# Values estimated by a neural network for materials that may not exist

tetragonal RbAl3Zn2Te7 (space group I-42m) by ML-r2SCAN+rVV10 → formation enthalpy -0.64 eV/atom
tetragonal Zn3In6P8 (space group I-4m2) by ML-r2SCAN+rVV10 → formation enthalpy -0.33 eV/atom
tetragonal Ca5Ba7 (space group P-4m2) by ML-r2SCAN meta-GGA → formation enthalpy 0.03 eV/atom
tetragonal Ho11In6Ge4 (space group I4/mmm) by ML-r2SCAN meta-GGA → formation enthalpy -0.78 eV/atom